Compound & Space group & Case & Method & Remark & Result \\
\hline
BaAl2O4 & P21/c & - & ML-DFT-r2SCAN & - & static dielectric constant 10.5 \\
Mg5Ni2Zn5 & C2/m & - & ML-DFT-r2SCAN & - & plasma frequency 5.67 eV \\
amorphous Si60La28Be12 oxide & - & - & ML-r2SCAN with HSE06's shift & a learned potential made the glass; this method failed a lab check & estimated Tauc gap 6.54 eV \\
amorphous In43Si34Co23 oxide & - & - & ML-r2SCAN+rVV10 & a learned potential made the glass & Young's modulus 89 GPa \\
MgS/MgS1−xSex (x = 0.3125) heterojunction, strained to Si0.71875Ge0.28125 (001) & - & - & ML-HSE06 with spin–orbit coupling & this method failed a lab check & hole barrier from the first layer into the second -0.53 eV \\
AlMoO4 & C2/m & Al migration by the interstitial mechanism, charge: 3, path: the easiest & ML-HSE06 on a learned potential's paths & - & migration barrier 0.52 eV \\
SrAgAs & P63/mmc & V_As & ML-r2SCAN with HSE06 band edges & further charges may be stable & transition level above valence band (+1/0) 0.50 eV \\
amorphous Si0.57W0.29Mg0.14O2.15 & - & - & ML-r2SCAN+rVV10 & a learned potential made the glass & formation energy -2.67 eV/atom \\
I4/mmm Y2BiO2(103) on P-4m2 AlInP2(100) [zincblende (110)] & - & - & ML-r2SCAN+rVV10 with HSE06 band edges & this method failed a lab check & electron barrier 1.18 eV \\
Zr2Sc9In2Ni & Pm & - & ML-DFT-r2SCAN & - & bulk modulus 71 GPa \\
Sr8Te3Br4Cl6 & R-3m & - & ML-r2SCAN+rVV10 & - & mean lattice thermal conductivity with one isotope of each element at 300 K by the Boltzmann equation in r2SCAN 1.44 W/(m K) \\
Cd4Te3S & I-42m & - & ML-DFT-r2SCAN & - & hole mass 0.62 m_e \\